Estimates, from a fitted model

ML-estimated band gap [electron volts]:
Mo₂Sc₂Dy₂Sm₂O₁₃: 1.40
Lu3Ti2Ga8Fe3O25: 2.46
CdInSe2.94Te0.06Cu: 1.53
Zn₂Cs₄Sb₂S₇ [P2₁/c, monoclinic]: 2.91
Ta₂SrK₂Se₁₁: 1.57
MoSe₂O₇: 3.22
K₀.₈₀₁Sr₀.₉₉₈Ce₀.₀₀₁P₁.₂O₄: 7.39
Ga₀.₉₄Al₀.₀₆N: 3.45
Sn₂BaCs₂Se₆: 2.09
TaRbTe₂O₇: 3.97
Cr₁.₆B₀.₄O₃ [R3̄c, rhombohedral]: 3.02
AgCdGdS₃: 2.39
Cd₀.₉₆In₀.₀₄S: 2.47
RbGdTe2: 2.32
NiTl₂HfSe₄: 0.77
SmTlSe₂: 1.48
Ga₀.₃₄In₁.₆₆Se₃: 1.94
Ba₀.₀₈NO₂Sr₀.₉₂Ta: 2.14
HgCr1.6B0.4O4: 2.13
Ba₁.₉₈Ca₀.₀₂CoCrO₆: 0.97
Sn₀.₉Zr₀.₁O₂: 4.08
CrRb₃O₄F [Pnma, orthorhombic]: 3.15
BiMnS₂I: 1.47
MnLiB₁₄: 1.49